ML-r2SCAN predicts that Pd and Ge on each other's sites in GePd$_{3}$O$_{4}$ (No. 223) (charge: 0) has an antisite pair formation energy (nearby sites) of 2.83 eV.
ML-r2SCAN gives Al and In on each other's sites in Mg$_{4}$Zr$_{2}$Mn$_{2}$AlIn (No. 225) (charge: 0) an antisite pair formation energy (nearby sites) of 0.06 eV.
ML-r2SCAN gives Al and Pt on each other's sites in Zr6Pt7Al16 (Fm-3m) (charge: 0) an antisite pair formation energy (nearby sites) of 1.69 eV.
ML-r2SCAN predicts that Co and Zn on each other's sites in intermetallic LaCo$_{2}$Zn$_{2}$ (No. 123) (charge: 0) has an antisite pair formation energy (nearby sites) of 0.19 eV.
ML-r2SCAN+rVV10 gives Hg and Sr on each other's sites in strontium magnesium mercury telluride Sr$_{14}$MgHgTe$_{14}$ (No. 4) (charge: 0) an antisite pair formation energy (nearby sites) of 1.60 eV.
ML-r2SCAN+rVV10 predicts that Al and Ga on each other's sites in gallium aluminum antimonide Ga$_{3}$AlSb$_{4}$ (No. 215) (charge: 0) has an antisite pair formation energy (nearby sites) of -0.01 eV.
ML-r2SCAN gives Al and Sn on each other's sites in intermetallic CaSn$_{4}$Al$_{8}$ (No. 139) (charge: 0) an antisite pair formation energy (nearby sites) of 0.19 eV.
ML-r2SCAN predicts that Zn and Rh on each other's sites in RhZn3 (Pnma) (charge: 0) has an antisite pair formation energy (nearby sites) of 0.97 eV.
ML-r2SCAN predicts that Ba and B on each other's sites in BaAgB$_{9}$O$_{15}$ (No. 161) (charge: 0) has an antisite pair formation energy (nearby sites) of 4.75 eV.
ML-r2SCAN predicts that Se and Be on each other's sites in beryllium selenide BeSe (No. 216) (charge: 0) has an antisite pair formation energy (nearby sites) of 8.61 eV.
ML-r2SCAN predicts that Zn and Cu on each other's sites in intermetallic ZrCu$_{4}$Zn (No. 216) (charge: 0) has an antisite pair formation energy (nearby sites) of 0.57 eV.
ML-r2SCAN gives Al and In on each other's sites in indium aluminum phosphide In$_{3}$AlP$_{4}$ (No. 215) (charge: 0) an antisite pair formation energy (nearby sites) of -0.09 eV.
ML-r2SCAN+U gives Lu and Fe on each other's sites in Cs$_{6}$Lu$_{2}$NpFe$_{4}$O$_{15}$ (No. 136) (charge: 0) an antisite pair formation energy (nearby sites) of 1.47 eV.
ML-r2SCAN gives Al and V on each other's sites in V4Al11 (P-1) (charge: 0) an antisite pair formation energy (nearby sites) of 1.33 eV.
ML-r2SCAN predicts that Sr and Ge on each other's sites in SrGe$_{2}$O$_{5}$ (No. 2) (charge: 0) has an antisite pair formation energy (nearby sites) of 5.96 eV.
ML-r2SCAN gives Li and Rh on each other's sites in Li2RhF6 (P42/mnm) (charge: 0) an antisite pair formation energy (nearby sites) of 3.31 eV.
ML-r2SCAN predicts that Ca and Hf on each other's sites in Ca2HfO4 (Pbam) (charge: 0) has an antisite pair formation energy (nearby sites) of 1.43 eV.
ML-r2SCAN predicts that Sc and Y on each other's sites in intermetallic YScNi$_{2}$Bi$_{2}$ (No. 6) (charge: 0) has an antisite pair formation energy (nearby sites) of 0.42 eV.
ML-r2SCAN gives Zn and Ge on each other's sites in aluminum zinc germanide AlZnGe$_{3}$ (No. 107) (charge: 0) an antisite pair formation energy (nearby sites) of 0.24 eV.
ML-r2SCAN predicts that Te and Pd on each other's sites in TePd$_{3}$ (No. 139) (charge: 0) has an antisite pair formation energy (nearby sites) of 2.03 eV.
ML-r2SCAN gives Nb and Mo on each other's sites in NbMoO$_{2}$Br$_{4}$ (No. 15) (charge: 0) an antisite pair formation energy (nearby sites) of 1.94 eV.
ML-r2SCAN predicts that Ga and Ge on each other's sites in Ba3Ga3Ge2SbO14 (P321) (charge: 0) has an antisite pair formation energy (nearby sites) of 0.77 eV.
ML-r2SCAN predicts that Ti and Rh on each other's sites in intermetallic TiRh$_{6}$In$_{5}$ (No. 65) (charge: 0) has an antisite pair formation energy (nearby sites) of 1.35 eV.
ML-r2SCAN predicts that Mn and Ti on each other's sites in intermetallic TiMn$_{2}$Cu (No. 123) (charge: 0) has an antisite pair formation energy (nearby sites) of 0.22 eV.
ML-r2SCAN predicts that In and Nb on each other's sites in strontium indium niobium oxide Sr$_{2}$InNbO$_{6}$ (No. 12) (charge: 0) has an antisite pair formation energy (nearby sites) of 0.81 eV.
ML-r2SCAN gives Si and Ni on each other's sites in liebenbergite (Ni$_{2}$SiO$_{4}$) (charge: 0) an antisite pair formation energy (nearby sites) of 4.08 eV.
ML-r2SCAN gives Cu and V on each other's sites in copper vanadium selenide Cu$_{3}$V$_{4}$Se$_{8}$ (No. 8) (charge: 0) an antisite pair formation energy (nearby sites) of 0.84 eV.
ML-r2SCAN gives Al and Zn on each other's sites in aluminum zinc phosphide Al$_{4}$ZnP (No. 1) (charge: 0) an antisite pair formation energy (nearby sites) of 0.01 eV.
ML-r2SCAN predicts that Hf and Si on each other's sites in Hf3Si2 (P4/mbm) (charge: 0) has an antisite pair formation energy (nearby sites) of 5.25 eV.
ML-r2SCAN gives Ti and Li on each other's sites in lithium cadmium titanium oxide Li$_{2}$CdTiO$_{4}$ (No. 121) (charge: 0) an antisite pair formation energy (nearby sites) of 2.35 eV.
ML-r2SCAN predicts that Ni and In on each other's sites in ZrTa3In3Ni (P4mm) (charge: 0) has an antisite pair formation energy (nearby sites) of 1.39 eV.
ML-r2SCAN predicts that Ru and Ca on each other's sites in strontium calcium ruthenium oxide SrCa$_{3}$Ru$_{2}$O$_{8}$ (No. 45) (charge: 0) has an antisite pair formation energy (nearby sites) of 3.02 eV.